Calculated results with some random noise added

## β-Ga2O3, In at a site normally held by Ga next to the V_Ga defect
approximate HSE06 results
remark: In_Ga–v_Ga can rearrange into a lower defect; v_Ga can rearrange into a lower defect
neutral complex dissociation energy: -0.22 eV

## anatase (TiO2), Al on Ti's site next to Y on Ti's site
approximate HSE06 results
remark: the host may rearrange around Y_Ti(+1)
energy gain upon Al_Ti(-1) + Y_Ti(+1) → Al_Ti–Y_Ti(0): 0.69 eV

## SrTiO3, mobile interstitial Al [+3], tetragonal
approximate HSE06 results
migration barrier (in all three dimensions): 0.26 eV

## GaN (P63mc), Ti_Ga bound to a nearest-neighbour Ga vacancy carrying total charge -2, wurtzite
approximate HSE06 results
migration energy (within the (0 0 1) plane): 2.34 eV

## A-type La2O3, nearest-neighbor pair of a H interstitial and Al in place of one La atom
approximate HSE06 results
neutral binding energy: 0.53 eV

## monoclinic HfO2 (P21/c), O vacancy paired with interstitial H
approximate HSE06 results
energy released by the reaction v_O(+2) + H_i(+1) → v_O–H_i(+3): -0.53 eV

## β-Si3N4, vacancy left by a missing N atom and O occupying one N site side by side
approximate HSE06 results
remark: O_N–v_N(-2) has rearranged away from the named sites; the host may rearrange around O_N–v_N(-3)
E(-2/-3) − E_VBM: 5.44 eV

## α-Al2O3, Hf on the Al sublattice with C at a site normally held by Al as its nearest neighbour
approximate HSE06 results
remark: C_Al–Hf_Al(-3) has rearranged away from the named sites; the host may rearrange around C_Al–Hf_Al(-3); the host may rearrange around C_Al(-3)
binding energy for C_Al(-3) + Hf_Al(0) → C_Al–Hf_Al(-3): 3.17 eV

## HfZrO4 (Pc), Hf vacancy, an ordered alloy
approximate HSE06 results
remark: v_Hf can rearrange into a lower defect
transition level above valence band (-2/-4): 1.41 eV

## wurtzite BeO, H_i defect in the first coordination shell of the Be vacancy
approximate HSE06 results
0/-1 level, VBM-referenced: 1.59 eV

## diamond-cubic Ge (Fd-3m), nearest-neighbor pair of a Li_i interstitial and a V_Ge vacancy
approximate HSE06 results
remark: the atom fills the vacancy
position of the -2/-3 level above the VBM: 0.36 eV

## 3C-SiC, vacancy of C next to interstitial H
approximate HSE06 results
remark: the atom fills the vacancy
energy of the +3/+1 transition above the valence band top: 0.68 eV

## orthorhombic Si2N2O, complex of a C_N substitution and a H_i interstitial
approximate HSE06 results
remark: C_N–H_i(-2) is lower with its parts further apart
binding energy (attraction positive) for C_N(-1) + H_i(-1) → C_N–H_i(-2): -0.28 eV

## c-Si, complex of an As_Si substitution and an extra, interstitial Cl atom
approximate HSE06 results
fixed-charge binding energy for As_Si(+1) + Cl_i(0) + e⁻ → As_Si–Cl_i(0): 1.07 eV

## baddeleyite (ZrO2), Sc_Zr-Ti_Zr pair
approximate HSE06 results
remark: the host may rearrange around Sc_Zr–Ti_Zr(+1); the host may rearrange around Sc_Zr–Ti_Zr(+2)
energy of the +2/+1 transition below the conduction band bottom: 5.01 eV

## rhombohedral perovskite LaAlO3, single N atom replacing O with N on the O sublattice as its nearest neighbour
approximate HSE06 results
E(+2/+1) − E_VBM: 2.16 eV

## rock-salt MgO, F on O's site next to Ti on Mg's site
approximate HSE06 results
E_B (neutral): 0.43 eV

## bixbyite Y2O3, Ge on the Y sublattice and Si at a site normally held by Y on neighbouring sites
approximate HSE06 results
remark: the host may rearrange around Ge_Y–Si_Y(+4)
(+4/+3) level measured from the valence band maximum: 0.53 eV

## BN (F-43m), vacant N site beside O substituting for N
approximate HSE06 results
remark: O_N–v_N can rearrange into a lower defect; v_N can rearrange into a lower defect
binding energy (positive if they attract) (O_N(+1) + v_N(-1) → O_N–v_N(0)): 1.97 eV

## zinc-blende AlAs, nearest-neighbour configuration of the As vacancy and a single O atom replacing As
approximate HSE06 results
remark: the host may rearrange around O_As–v_As(+2); O_As–v_As can rearrange into a lower defect; at or just beyond a band edge in HSE06
+4/+2 charge-state transition energy above the VBM: 0.13 eV

## bixbyite Sc2O3, Fe_int with charge +1, unpaired electrons: 3
approximate r2SCAN results
migration barrier (in all three dimensions): 0.96 eV

## fcc Rh, vacancy-mediated Pt_Rh (V_Rh partner)
approximate r2SCAN results
migration barrier (in all three dimensions): 2.12 eV

## cuprite Cu2O, first-neighbour pair formed by the Zn_Cu substitutional defect and a single H interstitial
approximate HSE06 results
association energy for Zn_Cu(+1) + H_i(+1) → Zn_Cu–H_i(+2): 0.15 eV

## In2O3, -3 state of La on In moving with a neighbouring V_In, bixbyite
approximate r2SCAN results
migration barrier (in all three dimensions): 2.72 eV

## ZnS, He interstitial [0], zinc-blende
approximate r2SCAN results
long-range migration barrier (in all three dimensions): 0.39 eV

## zinc-blende gallium arsenide, vanadium hopping between interstitial positions, 2+ charge state, unpaired electrons: 3
approximate DFT (r2SCAN) results
migration barrier in all three dimensions: 1.2 eV

## quartz-type GeO2, F on O's site next to a vacancy of Ge
approximate HSE06 results
remark: F_O–v_Ge can rearrange into a lower defect; v_Ge can rearrange into a lower defect
binding energy (positive if they attract) (F_O(+1) + v_Ge(-1) → F_O–v_Ge(0)): 3.59 eV

## SiGe (F-43m), F interstitial with charge +1, ordered zinc-blende
approximate HSE06 results
remark: At the lowest form or the saddle a carrier is only weakly bound, and spreads over much of the supercell
kinetic barrier to long-range diffusion (in all three dimensions): 1.25 eV

## 2H-MoS2 (P63/mmc), Cl on the S site next to F at a S site
approximate HSE06 results
transition level above valence band (0/-1): 1.01 eV

## hafnon (HfSiO4), nearest-neighbour configuration of the N-on-O substitution and substitutional P on the Si site
approximate HSE06 results
remark: N_O–P_Si(-4) has rearranged away from the named sites; some electrons of N_O–P_Si(-4) may be the host's own; some electrons of P_Si(-3) may be the host's own
association energy for N_O(-1) + P_Si(-3) → N_O–P_Si(-4): -0.75 eV

## zinc-blende CdTe, P on Te's site next to a vacancy of Cd
approximate HSE06 results
remark: the host may rearrange around P_Te–v_Cd(0); P_Te–v_Cd can rearrange into a lower defect
charge-neutral pair binding energy: 0.6 eV

## wurtzite ZnO, -1 state of Ga_Zn bound to a nearest-neighbour Zn vacancy
approximate r2SCAN results
migration energy (within the (0 0 1) plane): 1.76 eV